Calculated results with some random noise added

{"compound": "hexagonal La2O3", "system": "substitutional aluminum on the lanthanum sublattice next to the lanthanum vacancy", "method": "approximate HSE06", "remark": "Al_La–v_La can rearrange into a lower defect", "binding energy (positive if they attract) (Fermi level at the conduction band's bottom) [eV]": -0.09}